# Neural-network predictions for known or invented materials

At the ML-r²SCAN+rVV10 level, C₁₆H₁₄Cl₂AuO₄S₂ in P2₁/c, No. 14 shows a Young's modulus (Y) of 14.5 GPa.

At the ML-DFT-r2SCAN level, BeThN₂ in Pna2₁, No. 33 shows a Young's modulus (Y) of 195 GPa.